Estimates, from a fitted model

compound | ML-estimated refractive index
Al2Zn3Si6O18: 1.60
ZnPH7N2O0.72S3.28: 1.79
TaAg3S4: 2.26
Ba0.41Sr0.59MnO3: 2.37
HCr(GeO3)2 (C2/c): 1.86
K4Ca4NbCr7O28: 1.87
Ga1.7Rh0.3O3: 2.06
Sr9V2Zn3Si6O29: 1.80